Q: What does ML-GGA-PBEsol give for orthorhombic LaPr₂ZnIn₇Ni₂ in Pmm2 (remark: 4f levels left out)?
A: The predicted band gap is 0.00 eV.